rubidium hexachloroplumbate (Rb$_2$PbCl$_6$) (Fm$\bar{3}$m, no. 225), at a temperature of 300 K by ML-r2SCAN+rVV10 → percentage contribution of four-phonon processes to the scattering of heat-carrying phonons 27.5
FeCoTeO6 (C2/c), at 300 K by ML-r2SCAN → percentage contribution of four-phonon processes to the scattering of heat-carrying phonons 3.50
Ra$_3$Cr$_2$MoO$_9$ (P6$_3$/mmc, no. 194), at a temperature of 300 K by ML-r2SCAN+U → percentage contribution of four-phonon processes to the scattering of heat-carrying phonons 4.29
VFe$_3$Cu$_2$O$_9$ (Cm, no. 8), at a temperature of 300 K by ML-r2SCAN → percentage contribution of four-phonon processes to the scattering of heat-carrying phonons 11.6
FeScO$_3$ (P6$_3$/mmc, no. 194), at a temperature of 300 K by ML-r2SCAN+U → percentage contribution of four-phonon processes to the scattering of heat-carrying phonons 4.93
K$_7$Mn$_4$F$_{15}$ (I4/mmm, no. 139), at a temperature of 300 K by ML-r2SCAN+U → percentage contribution of four-phonon processes to the scattering of heat-carrying phonons 24.2
Cd1 Ga4 Mn1 S8 (P-4), T = 300 K by ML-r2SCAN+rVV10 → percentage contribution of four-phonon processes to the scattering of heat-carrying phonons 9.0
Mg2Ca2P2O (I4/mmm), at 300 K by ML-r2SCAN → percentage contribution of four-phonon processes to the scattering of heat-carrying phonons 9.2
ErFeO$_3$ orthoferrite, at a temperature of 300 K by ML-r2SCAN+U → percentage contribution of four-phonon processes to the scattering of heat-carrying phonons 8.9
tarbuttite (zinc hydroxyphosphate), at a temperature of 300 K by ML-r2SCAN → percentage contribution of four-phonon processes to the scattering of heat-carrying phonons 15.8
Rb2BiWO4(AsO4) (Ibca), at 300 K by ML-r2SCAN → percentage contribution of four-phonon processes to the scattering of heat-carrying phonons 23.1
Sr3Ni11C12O40 (P-31m), at 300 K by ML-r2SCAN → percentage contribution of four-phonon processes to the scattering of heat-carrying phonons 13.3
Ba$_2$ZnW$_3$O$_{12}$ (F$\bar{4}$3m, no. 216), at a temperature of 300 K by ML-r2SCAN → percentage contribution of four-phonon processes to the scattering of heat-carrying phonons 13.4
mercuric chromate (HgCrO$_4$) (P$\bar{1}$, no. 2), at a temperature of 300 K by ML-r2SCAN → percentage contribution of four-phonon processes to the scattering of heat-carrying phonons 26.1
CaCu$_3$O$_4$ (Cmmm, no. 65), at a temperature of 300 K by ML-r2SCAN → percentage contribution of four-phonon processes to the scattering of heat-carrying phonons 12.0
calcium molybdate (CaMoO$_4$) (I4$_1$/a, no. 88), at a temperature of 300 K by ML-r2SCAN → percentage contribution of four-phonon processes to the scattering of heat-carrying phonons 7.0
Hg$_2$ZnTe$_3$ (Cmc2$_1$, no. 36), at a temperature of 300 K by ML-r2SCAN+rVV10 → percentage contribution of four-phonon processes to the scattering of heat-carrying phonons 35.2
yttrium manganite (YMnO$_3$) (Pnma, no. 62), at a temperature of 300 K by ML-r2SCAN → percentage contribution of four-phonon processes to the scattering of heat-carrying phonons 6.1
Sr5V3O13 (P63/m), at 300 K by ML-r2SCAN → percentage contribution of four-phonon processes to the scattering of heat-carrying phonons 25.5
KLaTe$_2$ (R$\bar{3}$m, no. 166), at a temperature of 300 K by ML-r2SCAN+rVV10 → percentage contribution of four-phonon processes to the scattering of heat-carrying phonons 12.2
Mg$_2$MoO$_5$ (C2/c, no. 15), at a temperature of 300 K by ML-r2SCAN → percentage contribution of four-phonon processes to the scattering of heat-carrying phonons 11.0
Cu$_3$TaTeS$_3$ (R$\bar{3}$, no. 148), at a temperature of 300 K by ML-r2SCAN → percentage contribution of four-phonon processes to the scattering of heat-carrying phonons 10.6
Bi$_2$CrSbO$_6$ (P2$_1$/c, no. 14), at a temperature of 300 K by ML-r2SCAN+U → percentage contribution of four-phonon processes to the scattering of heat-carrying phonons 18.7
MgCdZnAs$_2$ (P3m1, no. 156), at a temperature of 300 K by ML-r2SCAN+rVV10 → percentage contribution of four-phonon processes to the scattering of heat-carrying phonons 15.9
FeIn2RuO8 (Cmmm), at 300 K by ML-r2SCAN+U → percentage contribution of four-phonon processes to the scattering of heat-carrying phonons 9.1
Cd$_6$Cu$_2$As$_4$O$_{17}$ (C2, no. 5), at a temperature of 300 K by ML-r2SCAN+U → percentage contribution of four-phonon processes to the scattering of heat-carrying phonons 21.7
Sr$_2$La$_2$NiTe$_2$O$_{12}$ (R$\bar{3}$, no. 148), at a temperature of 300 K by ML-r2SCAN+U → percentage contribution of four-phonon processes to the scattering of heat-carrying phonons 10.3
RbAg$_2$FeV$_2$O$_8$ (P$\bar{3}$, no. 147), at a temperature of 300 K by ML-r2SCAN+U → percentage contribution of four-phonon processes to the scattering of heat-carrying phonons 17.7
GeSiS$_3$ (P$\bar{1}$, no. 2), at a temperature of 300 K by ML-r2SCAN+rVV10 → percentage contribution of four-phonon processes to the scattering of heat-carrying phonons 12.1
Ba3Y2H2O5 (Imm2), at 300 K by ML-r2SCAN → percentage contribution of four-phonon processes to the scattering of heat-carrying phonons 14.8
La(BrO$_3$)$_3$ (C2/m, no. 12), at a temperature of 300 K by ML-r2SCAN → percentage contribution of four-phonon processes to the scattering of heat-carrying phonons 21.9
AuGaSeS (I2$_1$2$_1$2$_1$, no. 24), at a temperature of 300 K by ML-r2SCAN → percentage contribution of four-phonon processes to the scattering of heat-carrying phonons 21.3